Estimates for ideal, clean interfaces

Compound & Theory & Remark & Work of separation [J m⁻²] \\
\hline
Pm-3m NdHg(100) on Fm-3m RbF(100) & ML-predicted r2SCAN+rVV10 & this method failed a lab check: work of separation & 0.83 \\
P4/mmm FePt(101) on P6/mmm YSi2(10-10) & ML-predicted r2SCAN+rVV10 & - & 3.25 \\
NiBr$_{2}$ (0001) covered by Nb$_{3}$Sn (111) & ML-predicted r2SCAN+rVV10 & this method failed a lab check: work of separation & 0.59 \\
YZn (110) covered by Cu (100) & ML-predicted r2SCAN+rVV10 & - & 2.93 \\
Al (111) covered by SmRh (110) & ML-predicted r2SCAN+rVV10 & - & 2.8 \\
Cmcm TaB(111) on P-31m CdAs2O6(10-12) & ML-predicted r2SCAN+rVV10 & this method failed a lab check: work of separation & 2.68 \\
Ti (0001) deposited on Sc-terminated ScB$_{2}$ (11$\bar{2}$1) & ML-predicted r2SCAN+rVV10 & this method has passed no lab check, and failed one on pairs that react & 2.94 \\
ThOS (001) covered by TiN (100) & ML-predicted r2SCAN+rVV10 & this method failed a lab check: work of separation & 0.81 \\
TaC (100) covered by ScPd$_{3}$ (110) & ML-predicted r2SCAN+rVV10 & - & 2.6 \\
Ca$_{4}$As$_{2}$O (101) covered by CaHI (001) & ML-predicted r2SCAN+rVV10 & - & 0.3 \\
Co$_{2}$MnSn (110) covered by VN (100) & ML-predicted r2SCAN+rVV10 & - & 2.7 \\
RbHoSe$_{2}$ (0001) covered by V$_{2}$O$_{5}$ (001) & ML-predicted r2SCAN+rVV10 & - & 0.57 \\
NbSi$_{2}$ (10$\bar{1}$0) covered by Rh (110) & ML-predicted r2SCAN+rVV10 & - & 6.57 \\
FeAs$_{2}$ (010) covered by CoSn (10$\bar{1}$0) & ML-predicted r2SCAN+rVV10 & this method failed a lab check: work of separation & 2.62 \\
NiAl (110) deposited on B-terminated Ta$_{2}$B (001) & ML-predicted r2SCAN+rVV10 & this method has passed no lab check, and failed one on pairs that react & 3.59 \\
Pm-3m BaMoO3(100) on P21/c MoO2(010) & ML-predicted r2SCAN+rVV10 & - & 1.85 \\
Sc$_{4}$C$_{3}$ (100) covered by rhombohedral Ga$_{2}$O$_{3}$ (01$\bar{1}$2) & ML-predicted r2SCAN+rVV10 & - & 2.81 \\
ilmenite-type CaSnO$_{3}$ (10$\bar{1}$4) covered by SiO$_{2}$ (100) [P4$_{1}$2$_{1}$2] & ML-predicted r2SCAN+rVV10 & - & 2.4 \\
Sr(001) on Al-ended Ti3AlC2(0001) (312 MAX structure) & ML-predicted r2SCAN+rVV10 & this method has passed no lab check, and failed one on pairs that react & 1.38 \\
Ag(001) on Mo-ended MoB2(0001) (rhombohedral MoB2 structure) & ML-predicted r2SCAN+rVV10 & this method has passed no lab check, and failed one on pairs that react & 2.94 \\
TlBiTe$_{2}$ (10$\bar{1}$4) covered by Ir (110) & ML-predicted r2SCAN+rVV10 & this method failed a lab check: work of separation & 2.64 \\
Pnma Ca2Si(001) on R-3 MgTiO3(10-14) & ML-predicted r2SCAN+rVV10 & - & 1.5 \\
BaHI (001) covered by ZrMo$_{2}$ (100) & ML-predicted r2SCAN+rVV10 & this method failed a lab check: work of separation & 0.81 \\
Ta$_{4}$AlC$_{3}$ (0001) covered by Ni$_{3}$Si (110) & ML-predicted r2SCAN+rVV10 & - & 5.09 \\
GdTaO$_{4}$ (010) covered by SrAl$_{4}$O$_{7}$ (110) & ML-predicted r2SCAN+rVV10 & - & 1.64 \\
Mo$_{5}$Si$_{3}$ (110) covered by Pt$_{3}$Ge (101) & ML-predicted r2SCAN+rVV10 & - & 4.09 \\
cubic CdSe (110) covered by bcc W (110) & ML-predicted r2SCAN+rVV10 & this method failed a lab check: work of separation & 1.91 \\
bcc W (100) covered by SrPd$_{5}$ (10$\bar{1}$0) & ML-predicted r2SCAN+rVV10 & - & 5.02 \\
Fm-3m CoSi2(111) on I41md TaP(101) & ML-predicted r2SCAN+rVV10 & - & 2.89 \\
I41/amd YSi2(001) on Fddd Sc2Se3(001) & ML-predicted r2SCAN+rVV10 & this method failed a lab check: work of separation & 0.77 \\
SrCN$_{2}$ (01$\bar{1}$2) covered by YRh$_{2}$ (100) & ML-predicted r2SCAN+rVV10 & this method failed a lab check: work of separation & 1.3 \\
InN (11$\bar{2}$0) covered by Ti$_{3}$AlC (100) & ML-predicted r2SCAN+rVV10 & this method failed a lab check: work of separation & 3.24 \\